All values below are estimates from a machine-learned model of what the named method would give, not calculations or measurements. Some random noise has been added.

Here the E_bind for neutral defects (energy released on pairing) for Pt on Ge's site next to interstitial Ru in diamond-cubic Ge (Fd-3m) is given by ML-HSE06 as about 1.4 eV.
ML-HSE06 predicts the interstitial detachment energy (cost of moving the added interstitial far from the cluster, all species neutral) for the vacancy-centred B4V cluster in Ge after capturing an extra zirconium atom between lattice sites to be 4.9 eV.
Estimated pair binding energy (neutral pair from neutral constituents, positive if bound) for interstitial N next to interstitial Ru in diamond-cubic Ge (Fd-3m) (ML-HSE06): 1.8 eV.
The ML-HSE06 prediction for the binding energy Eb for neutral defects (positive if bound) of Nb on Ge's site next to interstitial W in zinc-blende SiGe (F-43m, an ordered alloy) is 1.8 eV.
The entry for a dopant-vacancy complex of composition SSn2V in Si records the ML-HSE06 vacancy-dopant cluster binding energy (amount by which the neutral cluster lies below all its isolated neutral parts) as about 4.51 eV.
Checked the ML-HSE06 E_bind (neutral defects, positive if bound) for the Fe_Si–Nb_Si complex in diamond cubic elemental silicon and got 2.7 eV.
Going by ML-HSE06, the binding energy E$_{b}$ (neutral pair from neutral constituents, energy released on pairing) for interstitial Cr next to interstitial Ta in diamond-cubic Ge (Fd-3m) should be 2.1 eV.
The ML-HSE06 number for the cumulative binding energy of a single BIn3V defect in diamond cubic Si (Fd-3m) (remark: all defects neutral) is 5.4 eV.
For reference, the ML-HSE06 stepwise interstitial binding energy for an extra titanium atom between lattice sites attached to a vacancy decorated with one Sb on adjacent substitutional sites in diamond cubic silicon (Fd-3m) (remark: all defects neutral) is about 2.8 eV.
For interstitial aluminum neighboring substitutional bromine (Al_{i}–Br_{Ge}) in diamond-cubic germanium, ML-HSE06 gives the binding energy (positive if they attract) (between neutral defects) as about 3.26 eV.
According to ML-HSE06, the binding energy (positive if they attract) (between neutral defects) for a complex of a F interstitial and a Ru interstitial in Ge equals 1.10 eV.
System: Mn on Si's site next to interstitial Mn in diamond cubic Si (Fd-3m); functional: ML-HSE06; binding energy (positive if they attract) (between neutral defects): about 2.6 eV.
For a vacancy decorated with two Zn and two P on adjacent substitutional sites in diamond-cubic Ge (Fd-3m), the full dissociation energy (cost of separating the cluster into a vacancy and individual dopants, all neutral) expected from ML-HSE06 is 4.87 eV.
For reference, the ML-HSE06 complex binding energy (positive if bound) for neutral pair from neutral constituents for a nearest-neighbor Ag(Ge)–In(Si) pair in zinc-blende SiGe (ordered alloy) is about 0.60 eV.
Within the ML-HSE06 approximation, the binding energy Eb for neutral defects (positive = bound) for a pair made of Cl in an interstitial position and Fe in an interstitial position in silicon-I takes the value 0.0 eV.
The table lists the ML-HSE06 complex binding energy (neutral pair from neutral constituents, positive = bound) for the complex formed by a Zr dopant on a Si site and vanadium at an interstitial site in zinc-blende GeSi (ordered alloy structure) as about 1.5 eV.
